{"compound": "Y3Zr3CoSb2", "space_group": "P-62m", "method": "ML-r2SCAN", "highest plasma frequency [eV]": 3.3}
{"compound": "ZrPt₂", "space_group": "I4/mmm, tetragonal", "method": "ML-r2SCAN", "highest plasma frequency [eV]": 5.7}
{"compound": "Cu₃Sb₂Se₂", "space_group": "C2/m, monoclinic", "method": "ML-r2SCAN", "highest plasma frequency [eV]": 4.1}
{"compound": "Sr₃Ti₂NbN₆", "space_group": "C2/m, monoclinic", "method": "ML-r2SCAN", "highest plasma frequency [eV]": 3.3}
{"compound": "Hf5MnZn4", "space_group": "P4/mmm", "method": "ML-r2SCAN", "highest plasma frequency [eV]": 2.9}
{"compound": "Y₂Al₃VP₂Se₇", "space_group": "R3m, rhombohedral", "method": "ML-r2SCAN", "highest plasma frequency [eV]": 1.2}
{"compound": "Ho₂AlFe₈PtRh₂", "space_group": "P6̄m2, hexagonal", "method": "ML-r2SCAN", "highest plasma frequency [eV]": 3.5}
{"compound": "MgHf₂Rh₉", "space_group": "Pmmm, orthorhombic", "method": "ML-r2SCAN", "highest plasma frequency [eV]": 5.1}
{"compound": "ScMgGeSn", "space_group": "Pmmm", "method": "ML-r2SCAN", "highest plasma frequency [eV]": 6.9}
{"compound": "Zn4TiO5", "space_group": "P21/c", "method": "ML-r2SCAN+U", "highest plasma frequency [eV]": 2.2}
{"compound": "BaRu₂GeAs", "space_group": "I4mm, tetragonal", "method": "ML-r2SCAN", "highest plasma frequency [eV]": 3.9}
{"compound": "AgV6O15", "space_group": "Cm", "method": "ML-r2SCAN+U", "highest plasma frequency [eV]": 1.5}
{"compound": "Ti₄N₃", "space_group": "I4/mmm, tetragonal", "method": "ML-r2SCAN", "highest plasma frequency [eV]": 4.1}
{"compound": "Y₇SiSe₅", "space_group": "Cmcm, orthorhombic", "method": "ML-r2SCAN", "highest plasma frequency [eV]": 2.6}
{"compound": "Mg₃RuIr₂Sn₃", "space_group": "P6̄2m, hexagonal", "method": "ML-r2SCAN", "highest plasma frequency [eV]": 4.4}
{"compound": "WRh", "space_group": "P2/m", "method": "ML-r2SCAN", "highest plasma frequency [eV]": 7.5}